Machine-learning estimates, not calculations

diamond cubic Si, extra Li atom between lattice sites as a nearest neighbour of Cu at an interstitial site
functional: ML-HSE06
charge-neutral pair binding energy: 0.41 eV

o-HfO2 (Pca21), vacant O site with one W atom in place of a host Hf atom as its nearest neighbour
functional: ML-predicted HSE06
remark: shallow levels aren't counted
ε(-4/-6) − E_V: 5.83 eV

theta-Al2O3 (C2/m), zinc substituting for aluminum beside substitutional nitrogen on the oxygen sublattice
functional: ML-estimated HSE06
remark: shallow levels aren't counted
transition level above valence band (-1/-2): 3.59 eV

cubic Y2O3 (Ia-3), single Ca atom replacing Y directly beside one Zn atom in place of a host Y atom
functional: surrogate HSE06
charge-conserving binding energy for Ca_Y(0) + Zn_Y(+1) → Ca_Y–Zn_Y(+1): 0.86 eV

zinc-blende SiGe (F-43m), Sn_Ge-V_Ge pair, an ordered alloy
functional: ML-estimated HSE06
binding energy (attraction positive) for Sn_Ge(0) + v_Ge(-1) → Sn_Ge–v_Ge(-1): 0.44 eV

4H-SiC, nearest-neighbor pair of Mg substituting for Si and a B atom occupying a C site
functional: ML-HSE06
remark: shallow levels aren't counted
transition level above valence band (+2/+1): 0.11 eV

tetragonal SrTiO3, Ca on Sr's site next to Mg on Ti's site
functional: estimated HSE06
binding energy of the neutral pair: 0.07 eV

bixbyite In2O3, Ti_In substitution paired with a Cu interstitial
functional: surrogate HSE06
binding energy of the pair in charge state +2: -0.08 eV

zinc-blende GaAs, silver at a gallium site paired with substitutional carbon on the arsenic sublattice
functional: surrogate HSE06
association energy for Ag_Ga(-2) + C_As(-1) → Ag_Ga–C_As(-3): -0.67 eV

ZnO, Te on the O site paired with a O vacancy, q = +2, wurtzite
functional: ML-HSE06
migration barrier: 2.21 eV

monoclinic ZrO2, substitutional iron on the zirconium sublattice next to a missing oxygen atom
functional: ML-HSE06
binding energy for all-neutral constituents: 4.77 eV

w-AlN, Li on Al's site next to Sr on Al's site
functional: estimated HSE06
binding energy (positive if they attract) (Li_Al(0) + Sr_Al(+1) → Li_Al–Sr_Al(+1)): 1.75 eV

quartz (SiO2) (P3221), copper interstitial paired with a potassium atom at an interstitial site
functional: estimated HSE06
pair binding energy (Cu_i(+2) + K_i(+1) → Cu_i–K_i(+3)): -1.35 eV

2H-WSe2 (P63/mmc), Cu_W-Hf_W complex
functional: ML-predicted HSE06
remark: shallow levels aren't counted
(-2/-3) level measured from the valence band maximum: 1.16 eV

crystalline InGaZnO4, with Ga and Zn ordered in rows, Al on In's site next to interstitial F
functional: surrogate HSE06
defect-pair binding energy for Al_In(0) + F_i(+1) → Al_In–F_i(+1): 0.63 eV

HfZrO4 (Pc), Hf vacancy and the Zn_Zr substitutional defect on neighbouring sites, an ordered alloy
functional: estimated HSE06
binding energy (attraction positive) for Zn_Zr(-2) + v_Hf(-2) → Zn_Zr–v_Hf(-4): 0.06 eV

Sc2O3 (Ia-3), interstitial Mn diffusion, bixbyite, charge +3
functional: estimated r2SCAN
migration energy: 1.34 eV

diamond, K_i interstitial beside substitutional O on the C sublattice
functional: ML-HSE06
binding energy (positive if they attract) (O_C(0) + K_i(+1) → O_C–K_i(+1)): 1.66 eV

rutile SnO2, Ca_Sn substitutional defect directly beside substitutional As on the Sn site
functional: ML-HSE06
neutral binding energy: 3.07 eV

quartz-type GeO2, P on O's site next to interstitial Na
functional: ML-estimated HSE06
stabilization energy of the pair in P_O(+2) + Na_i(+1) → P_O–Na_i(+3): -0.55 eV

BAs (F-43m), interstitial Mn carrying total charge 0, zinc-blende
functional: ML-estimated HSE06
long-range migration barrier: 1.74 eV

wurtzite GaN (P63mc), Fe on Ga's site next to Mn on Ga's site
functional: ML-predicted HSE06
fixed-charge binding energy (q = +1): 0.28 eV

zinc-blende InP, Ru(i) carrying total charge 0
functional: ML-estimated HSE06
migration barrier: 0.96 eV